# Neural-network predictions for possibly hypothetical materials (not calculations)

NaLa(IO3)4 (No. 9); ML-r2SCAN+rVV10; predicted minimum direct band gap with spin-orbit coupling 3.89 eV
Cs2LiAl3F12 (No. 166); ML-r2SCAN meta-GGA; predicted SOC-corrected band gap 7.97 eV
Yb4Ta3NbSi8 (P-4m2); ML-r2SCAN meta-GGA; ε″ (interband, 1 eV) 33.1
O5InGe (No. 123); ML-r2SCAN meta-GGA; ρ 4.75 g/cm3
HfFeRhAl (No. 216); ML-r2SCAN + SOC; r2SCAN band gap with spin-orbit coupling 0.34 eV
Hf2Ti2MnAg2S7 (No. 44); ML-r2SCAN meta-GGA; 400–700 nm absorption cross section per volume of a sphere in water in the small-particle limit 13.3 μm²/μm³
C7H5KOS (potassium thiobenzoate) (No. 15); ML-r2SCAN+rVV10 shifted to the HSE06 gap; refractive index at a wavelength of 589 nm 1.90
Ag3SnBa7 (No. 11); ML-r2SCAN meta-GGA; Debye temperature 116 K
C15H15FP4O4 (P-1); ML-r2SCAN+rVV10; electron density-of-states effective mass 6.9 m₀
CaPd4AlGe2 (No. 166); ML-r2SCAN meta-GGA; reflectivity for light of wavelength 650 nm 66.7 %
Sc6TiSb2 (No. 189); ML-r2SCAN meta-GGA; Debye temperature 361 K
Mg6ZnGe (R-3c); ML-r2SCAN meta-GGA; lowest plasma frequency ωp 5.70 eV
Nb4PtP2S (No. 187); ML-r2SCAN meta-GGA; ε″ (interband, 1 eV) 44.9
La2Te4O11 (No. 15); ML-r2SCAN meta-GGA; Young's modulus (Y) 75 GPa
C11H12N4O3S (No. 2); ML-r2SCAN meta-GGA; wavenumber ν̃ of the most intense IR line 2263 cm-1
Cu2Pb (P-3m1); ML-r2SCAN meta-GGA; saturation magnetization 0.024 T